Machine-learning estimates for materials that may not exist

| Formula | Theory | Remark | Result |
|---|---|---|---|
| β-Al₀.₇₅Ga₁.₂₅O₃/β-Al₁.₂₅Ga₀.₇₅O₃ interface, pseudomorphic on β-Al₀.₅In₀.₂₅Ga₁.₂₅O₃(−201) | an ML model of a dielectric-dependent hybrid with spin–orbit coupling | this method failed a lab check | valence-band edge of β-Al₀.₇₅Ga₁.₂₅O₃ above that of β-Al₁.₂₅Ga₀.₇₅O₃ 0.17 eV |
| KNbO₃/Sr₀.₅Ca₀.₅Sn₀.₂₅Ti₀.₇₅O₃ interface, pseudomorphic on SrTiO₃(001) | an ML model of a dielectric-dependent hybrid with spin–orbit coupling | this method failed a lab check | valence-band edge of KNbO₃ above that of Sr₀.₅Ca₀.₅Sn₀.₂₅Ti₀.₇₅O₃ 0.07 eV |
| Ba₀.₅Sr₀.₅HfO₃/SrSnO₃ interface, pseudomorphic on PrScO₃(001) | an ML model of a dielectric-dependent hybrid with spin–orbit coupling | this method failed a lab check | valence-band edge of Ba₀.₅Sr₀.₅HfO₃ above that of SrSnO₃ 0.18 eV |
| β-Al₀.₅In₀.₅GaO₃/β-Al₁.₅Ga₀.₅O₃ interface, pseudomorphic on β-Ga₂O₃(010) | an ML model of a dielectric-dependent hybrid with spin–orbit coupling | this method failed a lab check | valence-band edge of β-Al₀.₅In₀.₅GaO₃ above that of β-Al₁.₅Ga₀.₅O₃ 0.35 eV |
| LaGa₀.₇₅Sc₀.₂₅O₃/NaSbO₃ interface, pseudomorphic on K₀.₅Ag₀.₅Nb₀.₇₅Sb₀.₂₅O₃(001) | an ML model of a dielectric-dependent hybrid with spin–orbit coupling | this method failed a lab check | valence-band edge of LaGa₀.₇₅Sc₀.₂₅O₃ above that of NaSbO₃ 0.60 eV |
| NaTaO₃/La₀.₅Bi₀.₅LuO₃ interface, pseudomorphic on SrHf₀.₇₅Sn₀.₂₅O₃(001) | an ML model of a dielectric-dependent hybrid with spin–orbit coupling | this method failed a lab check | valence-band edge of NaTaO₃ above that of La₀.₅Bi₀.₅LuO₃ -0.82 eV |
| β-Al0.5In0.25Ga1.25O3/β-AlIn0.5Ga0.5O3 on β-Ga2O3(−201) | an ML model of a dielectric-dependent hybrid with spin–orbit coupling | this method failed a lab check | valence-band edge of β-Al₀.₅In₀.₂₅Ga₁.₂₅O₃ above that of β-AlIn₀.₅Ga₀.₅O₃ -0.08 eV |
| NaTaO₃/BaZr₀.₇₅Sn₀.₂₅O₃ interface, pseudomorphic on BaSnO₃(001) | an ML model of a dielectric-dependent hybrid with spin–orbit coupling | this method failed a lab check | valence-band edge of NaTaO₃ above that of BaZr₀.₇₅Sn₀.₂₅O₃ 0.46 eV |
| β-Al₀.₂₅Ga₁.₇₅O₃/β-Al₀.₂₅In₀.₅Ga₁.₂₅O₃ interface, pseudomorphic on β-Ga₂O₃(001) | an ML model of a dielectric-dependent hybrid with spin–orbit coupling | this method failed a lab check | valence-band edge of β-Al₀.₂₅Ga₁.₇₅O₃ above that of β-Al₀.₂₅In₀.₅Ga₁.₂₅O₃ -0.18 eV |
| β-Al₁.₂₅In₀.₂₅Ga₀.₅O₃/β-Al₀.₇₅Ga₁.₂₅O₃ interface, pseudomorphic on β-Al₀.₅Ga₁.₅O₃(001) | an ML model of a dielectric-dependent hybrid with spin–orbit coupling | this method failed a lab check | valence-band edge of β-Al₁.₂₅In₀.₂₅Ga₀.₅O₃ above that of β-Al₀.₇₅Ga₁.₂₅O₃ -0.13 eV |
| KTaO₃/BaSn₀.₅Ge₀.₅O₃ interface, pseudomorphic on PbHf₀.₂₅Ti₀.₇₅O₃(001) | an ML model of a dielectric-dependent hybrid with spin–orbit coupling | this method failed a lab check | valence-band edge of KTaO₃ above that of BaSn₀.₅Ge₀.₅O₃ -0.15 eV |
| La0.5Bi0.5LuO3/SrHf0.75Sn0.25O3 on BaTiO3(001) | an ML model of a dielectric-dependent hybrid with spin–orbit coupling | this method failed a lab check | valence-band edge of La₀.₅Bi₀.₅LuO₃ above that of SrHf₀.₇₅Sn₀.₂₅O₃ 1.59 eV |
| β-AlGaO₃/β-Al₁.₅In₀.₂₅Ga₀.₂₅O₃ interface, pseudomorphic on β-Al₁.₂₅In₀.₂₅Ga₀.₅O₃(001) | an ML model of a dielectric-dependent hybrid with spin–orbit coupling | this method failed a lab check | valence-band edge of β-AlGaO₃ above that of β-Al₁.₅In₀.₂₅Ga₀.₂₅O₃ 0.15 eV |
| LaAl0.75Sc0.25O3/PbZr0.5Ti0.5O3 on LaGaO3(001) | an ML model of a dielectric-dependent hybrid with spin–orbit coupling | this method failed a lab check | valence-band edge of LaAl₀.₇₅Sc₀.₂₅O₃ above that of PbZr₀.₅Ti₀.₅O₃ -1.09 eV |
| CaSnO3/Ba0.5Sr0.5HfO3 on Ba0.5Sr0.5Hf0.75Sn0.25O3(001) | an ML model of a dielectric-dependent hybrid with spin–orbit coupling | this method failed a lab check | valence-band edge of CaSnO₃ above that of Ba₀.₅Sr₀.₅HfO₃ -0.20 eV |
| PbHfO₃/Sr₀.₅Pb₀.₅HfO₃ interface, pseudomorphic on BaZr₀.₇₅Hf₀.₂₅O₃(001) | an ML model of a dielectric-dependent hybrid with spin–orbit coupling | this method failed a lab check | valence-band edge of PbHfO₃ above that of Sr₀.₅Pb₀.₅HfO₃ 0.07 eV |
| LaGaO₃/CaZr₀.₇₅Ti₀.₂₅O₃ interface, pseudomorphic on PbSn₀.₅Ti₀.₅O₃(001) | an ML model of a dielectric-dependent hybrid with spin–orbit coupling | this method failed a lab check | valence-band edge of LaGaO₃ above that of CaZr₀.₇₅Ti₀.₂₅O₃ 0.30 eV |
| K₀.₅Ag₀.₅TaO₃/PbSn₀.₅Ti₀.₅O₃ interface, pseudomorphic on SrTiO₃(001) | an ML model of a dielectric-dependent hybrid with spin–orbit coupling | this method failed a lab check | valence-band edge of K₀.₅Ag₀.₅TaO₃ above that of PbSn₀.₅Ti₀.₅O₃ -0.61 eV |
| SrZrO₃/Ba₀.₅Sr₀.₅Zr₀.₂₅Ti₀.₇₅O₃ interface, pseudomorphic on KTaO₃(001) | an ML model of a dielectric-dependent hybrid with spin–orbit coupling | this method failed a lab check | valence-band edge of SrZrO₃ above that of Ba₀.₅Sr₀.₅Zr₀.₂₅Ti₀.₇₅O₃ -0.61 eV |
| CaSnO₃/LaScO₃ interface, pseudomorphic on Ba₀.₅Pb₀.₅TiO₃(001) | an ML model of a dielectric-dependent hybrid with spin–orbit coupling | this method failed a lab check | valence-band edge of CaSnO₃ above that of LaScO₃ -0.88 eV |
| La₀.₅Bi₀.₅InO₃/LaLuO₃ interface, pseudomorphic on PrScO₃(001) | an ML model of a dielectric-dependent hybrid with spin–orbit coupling | this method failed a lab check | valence-band edge of La₀.₅Bi₀.₅InO₃ above that of LaLuO₃ 0.26 eV |
| β-Al₀.₅In₀.₂₅Ga₁.₂₅O₃/β-Al₀.₇₅In₀.₂₅GaO₃ interface, pseudomorphic on β-Ga₂O₃(010) | an ML model of a dielectric-dependent hybrid with spin–orbit coupling | this method failed a lab check | valence-band edge of β-Al₀.₅In₀.₂₅Ga₁.₂₅O₃ above that of β-Al₀.₇₅In₀.₂₅GaO₃ 0.08 eV |
| β-Al₀.₇₅In₀.₂₅GaO₃/β-Al₀.₅In₀.₂₅Ga₁.₂₅O₃ interface, pseudomorphic on β-Al₀.₅In₀.₂₅Ga₁.₂₅O₃(−201) | an ML model of a dielectric-dependent hybrid with spin–orbit coupling | this method failed a lab check | valence-band edge of β-Al₀.₇₅In₀.₂₅GaO₃ above that of β-Al₀.₅In₀.₂₅Ga₁.₂₅O₃ -0.10 eV |
| β-Al₁.₅In₀.₂₅Ga₀.₂₅O₃/β-AlIn₀.₅Ga₀.₅O₃ interface, pseudomorphic on β-Ga₂O₃(−201) | an ML model of a dielectric-dependent hybrid with spin–orbit coupling | this method failed a lab check | valence-band edge of β-Al₁.₅In₀.₂₅Ga₀.₂₅O₃ above that of β-AlIn₀.₅Ga₀.₅O₃ -0.44 eV |